Estimates, from a fitted model

Columns: ML-estimated bulk modulus [GPa]; ML-estimated thermal conductivity λ [W/(cm K)]
Hg₄Ge₃Au₂F₂₆, 25.4 0.0085
SiSrCl₃F₃, 35.7 0.0135
Gd₂Ga₄O₉, 171 0.061
TiHO, 159 0.104
Cu₂As₇, 66 0.0410
Ba₀.₆Sr₀.₄O, 80 0.0210
LaFeAsO0.97F0.03, 87 0.0346
Li2NiSeS, 48.7 0.0251